Surrogate-model predictions

With estimated r2SCAN, we obtain for diffusion of interstitial Ru in 4H-SiC (+1 charge state) a migration barrier of 2.34 eV.